{"compound": "monolayer ZrNCl supported on ZrSiS", "method": "ML-r²SCAN+rVV10", "W_ad (unrelaxed) [J/m^2]": 0.2}
{"compound": "monolayer WS2 on NiSi2(110)", "method": "ML-r²SCAN+rVV10", "W_ad (unrelaxed) [J/m^2]": 0.4}
{"compound": "monolayer PtTe2 supported on PtTe", "method": "ML-r²SCAN+rVV10", "W_ad (unrelaxed) [J/m^2]": 0.4}
{"compound": "monolayer HfSe2 supported on Tl(10-10)", "method": "ML-r²SCAN+rVV10", "W_ad (unrelaxed) [J/m^2]": 0.5}
{"compound": "monolayer α-In2Se3 (tetrahedral In down) supported on Mg(10-10)", "method": "ML-r²SCAN+rVV10", "W_ad (unrelaxed) [J/m^2]": 1.1}
{"compound": "monolayer SnS2 on CoSi2(111)", "method": "ML-r²SCAN+rVV10", "W_ad (unrelaxed) [J/m^2]": 0.9}
{"compound": "monolayer phosphorene supported on Ni(100)", "method": "ML-r²SCAN+rVV10", "W_ad (unrelaxed) [J/m^2]": 4.2}
{"compound": "monolayer InSe supported on Cd(0001)", "method": "ML-r²SCAN+rVV10", "W_ad (unrelaxed) [J/m^2]": 0.4}
{"compound": "monolayer antimonene supported on Ru(10-11)", "method": "ML-r²SCAN+rVV10", "W_ad (unrelaxed) [J/m^2]": 2.8}
{"compound": "monolayer WSi2N4 supported on Nb(110)", "method": "ML-r²SCAN+rVV10", "W_ad (unrelaxed) [J/m^2]": 0.5}
{"compound": "monolayer α-In2Se3 (tetrahedral In down) on TaSe2", "method": "ML-r²SCAN+rVV10", "W_ad (unrelaxed) [J/m^2]": 0.2}
{"compound": "monolayer MoSSe (Se side down) supported on Cd(10-10)", "method": "ML-r²SCAN+rVV10", "W_ad (unrelaxed) [J/m^2]": 0.4}
{"compound": "monolayer PbI2 supported on HfTe2", "method": "ML-r²SCAN+rVV10", "W_ad (unrelaxed) [J/m^2]": 0.2}
{"compound": "monolayer GaSe supported on Ru(10-11)", "method": "ML-r²SCAN+rVV10", "W_ad (unrelaxed) [J/m^2]": 1.2}
{"compound": "monolayer ZrNCl supported on Cd(10-10)", "method": "ML-r²SCAN+rVV10", "W_ad (unrelaxed) [J/m^2]": 0.3}
{"compound": "monolayer PbI2 supported on Au(100)", "method": "ML-r²SCAN+rVV10", "W_ad (unrelaxed) [J/m^2]": 0.4}
{"compound": "monolayer PbI2 supported on Pt(110)", "method": "ML-r²SCAN+rVV10", "W_ad (unrelaxed) [J/m^2]": 1.4}
{"compound": "monolayer PtTe2 supported on TaC(100)", "method": "ML-r²SCAN+rVV10", "W_ad (unrelaxed) [J/m^2]": 1.0}
{"compound": "monolayer WSi2N4 supported on Ru(0001)", "method": "ML-r²SCAN+rVV10", "W_ad (unrelaxed) [J/m^2]": 0.5}
{"compound": "monolayer Bi2Se3 on NiAl(110)", "method": "ML-r²SCAN+rVV10", "W_ad (unrelaxed) [J/m^2]": 1.6}
{"compound": "monolayer SnSe2 supported on TaSe2", "method": "ML-r²SCAN+rVV10", "W_ad (unrelaxed) [J/m^2]": 0.2}
{"compound": "monolayer PdS2 on Rh(111)", "method": "ML-r²SCAN+rVV10", "W_ad (unrelaxed) [J/m^2]": 2.1}
{"compound": "monolayer PtS2 supported on Zr(10-10)", "method": "ML-r²SCAN+rVV10", "W_ad (unrelaxed) [J/m^2]": 6.5}
{"compound": "monolayer antimonene supported on Fe(100)", "method": "ML-r²SCAN+rVV10", "W_ad (unrelaxed) [J/m^2]": 2.7}
{"compound": "monolayer PdSe2 on IrTe2", "method": "ML-r²SCAN+rVV10", "W_ad (unrelaxed) [J/m^2]": 0.3}
{"compound": "monolayer PdSe2 supported on Rh(111)", "method": "ML-r²SCAN+rVV10", "W_ad (unrelaxed) [J/m^2]": 2.7}
{"compound": "monolayer HfS2 supported on Rh(111)", "method": "ML-r²SCAN+rVV10", "W_ad (unrelaxed) [J/m^2]": 1.6}
{"compound": "monolayer Bi2Se3 supported on Ir(110)", "method": "ML-r²SCAN+rVV10", "W_ad (unrelaxed) [J/m^2]": 3.4}
{"compound": "monolayer PtTe2 on IrO2(110)", "method": "ML-r²SCAN+rVV10", "W_ad (unrelaxed) [J/m^2]": 1.2}
{"compound": "monolayer MoSe2 on Pt(110)", "method": "ML-r²SCAN+rVV10", "W_ad (unrelaxed) [J/m^2]": 1.5}
{"compound": "monolayer MoSe2 supported on IrO2(110)", "method": "ML-r²SCAN+rVV10", "W_ad (unrelaxed) [J/m^2]": 0.5}